# ML estimates (not simulated directly)

ML-r²SCAN gives YTlO3 in Pnma a predicted least direct gap slope with log volume of -3.20 eV.

ML-r²SCAN predicts that N₈O₆P₆Ra₃ in P3̄, #147 has a predicted least direct gap slope with log volume of -4.64 eV.

ML-r2SCAN+U gives O₈Rb₂V₃ in P3m1, #156 a predicted least direct gap slope with log volume of 0.68 eV.

ML-r2SCAN+rVV10 predicts that C₂₆H₄₆Sn₂ in P1̄, #2 has a predicted least direct gap slope with log volume of 0.19 eV.

ML-r²SCAN gives In3Si3SeO11 in Ama2 a predicted least direct gap slope with log volume of -1.60 eV.

ML-r2SCAN+rVV10 predicts that F₁₂Sb₂Sr in P1̄, #2 has a predicted least direct gap slope with log volume of 0.08 eV.

ML-r2SCAN+rVV10 predicts that Cu₄P₁₂Si₂Sr₃ in P1̄, #2 has a predicted least direct gap slope with log volume of 0.80 eV.

ML-r2SCAN+rVV10 gives Ca2SnO4 in Pnma a predicted least direct gap slope with log volume of -2.21 eV.

ML-r2SCAN+rVV10 gives O₈Te₂Zr in P2₁, #4 a predicted least direct gap slope with log volume of -4.92 eV.

ML-r2SCAN+U predicts that BaCo₄O₁₂Sb₂ in I4/m, #87 has a predicted least direct gap slope with log volume of -2.05 eV.

ML-r²SCAN predicts that Ba7Ge6O19 in C2/m has a predicted least direct gap slope with log volume of -3.48 eV.

ML-r2SCAN+rVV10 gives AsSbSe₃ in C2/m, #12 a predicted least direct gap slope with log volume of 1.94 eV.

ML-r2SCAN+rVV10 predicts that Al₂Se₂Te in Imm2, #44 has a predicted least direct gap slope with log volume of 1.84 eV.

ML-r2SCAN+rVV10 predicts that NaSb in P21/c has a predicted least direct gap slope with log volume of -0.52 eV.

ML-r2SCAN+rVV10 gives C₄H₆MgN₈ in P2₁/c, #14 a predicted least direct gap slope with log volume of 1.01 eV.

ML-r²SCAN predicts that BeMgSe₂ in Pmc2₁, #26 has a predicted least direct gap slope with log volume of -1.32 eV.

ML-r2SCAN+U predicts that SrCaCrNbO6 in Pc has a predicted least direct gap slope with log volume of 1.03 eV.

ML-r2SCAN+rVV10 predicts that C14H9IN4O2 in P21 has a predicted least direct gap slope with log volume of 1.19 eV.

ML-r2SCAN+rVV10 predicts that Ca₂Sb₃Zn₂ in C2/m, #12 has a predicted least direct gap slope with log volume of -0.39 eV.

ML-r2SCAN+U gives KRbMgMnF6 in Fm-3m a predicted least direct gap slope with log volume of -1.78 eV.

ML-r2SCAN+U gives Tl2OF3 in Imma a predicted least direct gap slope with log volume of 2.08 eV.

ML-r²SCAN predicts that Ag₄CdGe₂Te₇ in Cc, #9 has a predicted least direct gap slope with log volume of -2.19 eV.

ML-r²SCAN gives NbO₁₅P₂Ta₃ in Cmcm, #63 a predicted least direct gap slope with log volume of -3.96 eV.

ML-r²SCAN predicts that Gd₂MgS₄ in Fd3̄m, #227 has a predicted least direct gap slope with log volume of 1.50 eV.

ML-r²SCAN predicts that Ca2AuTaO6 in P21/m has a predicted least direct gap slope with log volume of -1.31 eV.

ML-r2SCAN+rVV10 predicts that C₁₂H₁₀N₂O₇Mo₂Zn₂ in P1̄, #2 has a predicted least direct gap slope with log volume of 1.69 eV.

ML-r2SCAN+rVV10 gives F₆OSr₄ in P6₃mc, #186 a predicted least direct gap slope with log volume of -3.57 eV.

ML-r²SCAN gives CuNiO₂ in Cmme, #67 a predicted least direct gap slope with log volume of 0.57 eV.

ML-r²SCAN gives ordered Cd₀.₅Zn₀.₅Se in P2₁2₁2, #18 a predicted least direct gap slope with log volume of -2.86 eV.

ML-r2SCAN+rVV10 gives Cl₄NaY in Pbcn, #60 a predicted least direct gap slope with log volume of 0.75 eV.

ML-r²SCAN predicts that N₇NaSb₄ in C2/c, #15 has a predicted least direct gap slope with log volume of -4.16 eV.